Estimates from a network trained on simulations for materials that may not exist (not calculations).

When Mn2PtN (Pmma) is calculated with ML-DFT (r2SCAN), the shear modulus μ is 79 GPa.
When I4/mmm HfH2(101) on F-43m AlSb(110) is calculated with ML-r2SCAN+rVV10 with HSE06 band edges (remark: this method failed a lab check), the Φ_Bn is 0.81 eV.
When O-site F in scandium oxide (Sc2O3) (Pna21, No. 33) is calculated with ML-r2SCAN with HSE06 band edges (remark: further charges may be stable), the (0/+1) charge transition level above the VBM is 5.18 eV.
When Ir3Zn on amorphous HfO2 is calculated with ML-DFT (r2SCAN) (remark: a learned potential made the glass; this method failed a lab check), the effective metal work function is 4.44 eV.
When Ge(110) covered by WC is calculated with ML-r2SCAN with HSE06 band edges (remark: this method failed a lab check), the Φ_Bn is 0.46 eV.
When Li2Ta3Cl9 (C2/m, No. 12) is calculated with ML-hybrid DFT (HSE06), the estimated electronic band gap is 1.81 eV.
We ran ML-DFT (r2SCAN) on amorphous Si65Al20Ta11Mg4 oxide (remark: a learned potential made the glass) and found that its estimated band gap including tail states is 3.97 eV.
When amorphous Y0.57Si0.43O1.715 is calculated with ML-r2SCAN with HSE06's shift (remark: a learned potential made the glass; this method failed a lab check), the estimated optical gap E_opt from Tauc extrapolation is 6.13 eV.